ML estimates for known or invented materials

[ML-DFT-r2SCAN] PtS(0001) slab (R3̄m): DFT-r2SCAN adsorption energy of atomic hydrogen = 0.2 eV